Estimates for ideal, clean interfaces

compound  method  separation work [J/m^2]
Pm-3n V3Sb (111)/P63/mmc Tb (0001) stack  ML-estimated r²SCAN+rVV10  3.36